Rough figures, taken from calculations and perturbed at random.

Approximate HSE | a nearest-neighbor F_O–Y_Al pair in α-Al2O3 | pairing energy (positive if bound) for EF at midgap | 0.18 eV
For a nearest-neighbor Al_La–Zr_La pair in A-type La2O3 (remark: a level of Zr_La(0) may be missing), the approximate HSE pairing energy (positive if bound) for neutral defects is 0.7 eV.
If you need the trap level Et − Ev (−2/−1) for a nearest-neighbor Be_Ga–v_Ga pair in alpha-GaN (remark: Be_Ga–v_Ga can rearrange into a lower defect), approximate HSE gives 1.76 eV.
For diffusion of interstitial cobalt in ordered ferroelectric Hf0.5Zr0.5O2 (Pc, 3+ charge state) (remark: At the highest saddle the closed shell isn't the lowest electronic state; If the spin changes on the way, to 2 unpaired electrons, the barrier in r2SCAN in the smaller cell could be as low as 3.18 eV; If the spin changes on the way, to 4 unpaired electrons, the barrier in r2SCAN could be as low as 2.86 eV; If the spin changes on the way, to 4 unpaired electrons, the barrier in HSE06 could be as low as 2.88 eV), the approximate HSE energy barrier for migration along [1 0 0] is about 4.19 eV.
For reference, the approximate HSE trap depth Ec − Et (−3/−2) for a nearest-neighbor Sc_Ga–v_Ga pair in wurtzite GaN (remark: Sc_Ga–v_Ga can rearrange into a lower defect) is 0.87 eV.
The approximate r²SCAN result for the segregation energy from bulk Ge of Na as an interstitial at the interface of Si0.5Ge0.5 on Ge(001) (0.78×10¹⁴ per cm²) (remark: the alloy is an ordered stand-in) is about -0.06 eV.
Our approximate r²SCAN estimate of the trap level Et − Ev (0/+2) for a nearest-neighbor N_O–Zn_Sn pair in cassiterite (SnO2) is 0.6 eV.
This section concerns a nearest-neighbor Mg_Hf–Sc_Hf pair in ordered Hf0.5Zr0.5O2 (Pc, an ordered alloy), whose metastable trap depth Ec − Et (−3/−2) in approximate HSE is about 4.65 eV.
Our approximate r2SCAN (VASP, relaxed) estimate of the ΦBn shift for a-Ti0.62(Si,Ge)0.38/Si0.5Ge0.5 contact sample 3 with B incorporated on Ge site 3 (layer 1, neighbouring atoms: 3 Ti, 1 Ge, 2 Si) is 0.01 eV.
Modelling diffusion of interstitial tantalum in ordered crystalline ZnGaInO4 (P2/m, 5+ charge state) (remark: The r2SCAN search in the smaller supercell gave a path whose top lies 0.4 eV above this path's highest saddle in that same cell; In r2SCAN a form with the displaced host atom further from the guest, or the host further rearranged, lies up to 1.2 eV below the lowest compact form) with approximate r²SCAN, one finds that the activation barrier for 3D migration (upper bound) is 2.76 eV.
The entry for a nearest-neighbor C_O–C_O pair in α-Al2O3 (R-3c) (remark: C_O–C_O(+4) may not be converged; the host may rearrange around C_O–C_O(+4); a level of C_O–C_O may be missing) records the approximate HSE metastable trap depth Ec − Et (+4/+5) as about 7.9 eV.
Turning to a nearest-neighbor La_Hf–Mg_Hf pair in monoclinic HfO2 (P2_1/c) (remark: the host may rearrange around La_Hf–Mg_Hf(+2)), the approximate HSE metastable trap depth Ec − Et (+1/+2) amounts to about 5.5 eV.
